ML estimates for materials that may not exist:

When P4/nmm ZrSiSe(001) on Fm-3m LiF(100) is calculated with ML-r2SCAN+rVV10 with HSE06 band edges (remark: this method failed a lab check), the electron barrier is 5.6 eV.
We ran ML-r2SCAN+rVV10 with HSE06 band edges on Fm-3m Au(100) on Fd-3m ZnGa2O4(110) (remark: this method failed a lab check) and found that its electron barrier is 1.1 eV.
When an I4/mcm CuAl2 (211) contact on R3m InSe (0001), fit 2 is calculated with ML-r2SCAN+rVV10 with HSE06 band edges (remark: this method failed a lab check), the electron barrier is -0.2 eV.
When Pm-3m PrB6(111) on Pnma SnSe(100), fit 2 is calculated with ML-r2SCAN+rVV10 with HSE06 band edges (remark: this method failed a lab check; 4f levels left out), the electron barrier is 0.2 eV.
We ran ML-r2SCAN+rVV10 with HSE06 band edges on Fd-3m ZrW2(110) on F-43m AlAs(110) (remark: this method failed a lab check) and found that its electron barrier is 0.7 eV.
When P63/mmc V2AlC(10-10) on P63/mmc MoSe2(0001) is calculated with ML-r2SCAN+rVV10 with HSE06 band edges (remark: this method failed a lab check), the electron barrier is 0.5 eV.
We ran ML-r2SCAN+rVV10 with HSE06 band edges on a P21/m Ir4Si5 (001) contact on Fm-3m CaF2 (111), fit 2 (remark: this method failed a lab check) and found that its electron barrier is 2.7 eV.
When P213 RhSi(100) on F-43m AlAs(100) is calculated with ML-r2SCAN+rVV10 with HSE06 band edges (remark: this method failed a lab check), the electron barrier is 1.1 eV.
When Pbcn Mo2C(101) on P21/c LaVO4(011) is calculated with ML-r2SCAN+rVV10 with HSE06 band edges (remark: this method failed a lab check), the electron barrier is 0.8 eV.
When an Im-3m K (110) contact on Pnma SrSnO3 (001) is calculated with ML-r2SCAN+rVV10 with HSE06 band edges (remark: this method failed a lab check), the electron barrier is 0.0 eV.
We ran ML-r2SCAN+rVV10 with HSE06 band edges on a Fd-3m NdPt2 (100) contact on Pnma BaH2 (100) (remark: this method failed a lab check; 4f levels left out) and found that its electron barrier is 1.5 eV.
When an I4/mmm VNi3 (001) contact on P-3m1 CaMg2Sb2 (0001) is calculated with ML-r2SCAN+rVV10 with HSE06 band edges (remark: this method failed a lab check), the electron barrier is 0.3 eV.
We ran ML-r2SCAN+rVV10 with HSE06 band edges on I4/m Nb5Te4(110) on P42/mnm GeO2(100) (remark: this method failed a lab check) and found that its electron barrier is -0.1 eV.
When a P63/mmc Hf2S (0001) contact on P-3c1 Mg4Ta2O9 (0001) is calculated with ML-r2SCAN+rVV10 with HSE06 band edges (remark: this method failed a lab check), the electron barrier is 0.7 eV.
We ran ML-r2SCAN+rVV10 with HSE06 band edges on P-6m2 WN(0001) on R-3c InF3(01-12) (remark: this method failed a lab check) and found that its electron barrier is 0.6 eV.
When R-3c LaCuO3(11-20) on P21/c BaO2H2(001) is calculated with ML-r2SCAN+rVV10 with HSE06 band edges (remark: this method failed a lab check), the electron barrier is 4.4 eV.
When Pnnm CrB4(100) on P2/c GdTaO4(010) is calculated with ML-r2SCAN+rVV10 with HSE06 band edges (remark: this method failed a lab check; 4f levels left out), the electron barrier is 1.0 eV.
We ran ML-r2SCAN+rVV10 with HSE06 band edges on a Fd-3m SrPd2 (100) contact on P312 SrGeTeO6 (0001) (remark: this method failed a lab check) and found that its electron barrier is 0.2 eV.
When P-6m2 WN(10-12) on Amm2 BaTiO3(100) is calculated with ML-r2SCAN+rVV10 with HSE06 band edges (remark: this method failed a lab check), the electron barrier is 0.4 eV.
When a C2/m TaSb2 (20-1) contact on Pnma SrTa2O6 (100) is calculated with ML-r2SCAN+rVV10 with HSE06 band edges (remark: this method failed a lab check), the electron barrier is 0.5 eV.
We ran ML-r2SCAN+rVV10 with HSE06 band edges on a Pnma PtSi (100) contact on Aea2 Si2CN4 (100) (remark: this method failed a lab check) and found that its electron barrier is 3.4 eV.
When a Fm-3m LaTe (100) contact on Pnnm CaBr2 (010), fit 2 is calculated with ML-r2SCAN+rVV10 with HSE06 band edges (remark: this method failed a lab check), the electron barrier is 1.2 eV.
We ran ML-r2SCAN+rVV10 with HSE06 band edges on a Fm-3m Ac (111) contact on Cm InGa3N4 (010) [wurtzite (11-20)] (remark: this method failed a lab check) and found that its electron barrier is 0.4 eV.
We ran ML-r2SCAN+rVV10 with HSE06 band edges on Fm-3m Pt(100) on I4/mcm SrS2(001) (remark: this method failed a lab check) and found that its electron barrier is 2.1 eV.